The ML-estimated heat conductivity of CaBe2Sb2 is usually quoted as 10 W/mK.